compound, space group, case, method, result
NiAu2F8, P21/c, "neutral Ni vacancy, Ni-rich", ML-DFT (r2SCAN), defect formation enthalpy ΔH_f 6.46 eV
Sr5Ca6Rh2Au9(10-10) surface, P3m1, -, ML-DFT (r2SCAN), E_vac − E_F 2.72 eV
Na2CeMnF8, P2/m, -, ML-r2SCAN+U+rVV10, estimated E_gap 0.42 eV
Na4Sn3GeP4, P3m1, -, ML-r2SCAN+rVV10, G 22.2 GPa